Learned estimates of DFT results (not simulated directly):

ML-r²SCAN+rVV10 predicts that I41/amd WB(001) on Ibam SiS2(100) (remark: this method failed a lab check) has a W_sep of 0.57 J m⁻².
ML-r²SCAN+rVV10 gives an Y2O3 (110) (Ia-3)/ScN (100) (Fm-3m) junction (remark: this method failed a lab check) a W_sep of 1.19 J m⁻².
ML-r²SCAN+rVV10 predicts that F-43m GaSb(110) on R-3m RbHoS2(10-14) (remark: this method failed a lab check) has a W_sep of 0.35 J m⁻².
ML-r²SCAN+rVV10 gives a KPrO2 (0001) (R-3m)/Ta3AlC (100) (Pm-3m) junction (remark: this method failed a lab check) a W_sep of 0.35 J m⁻².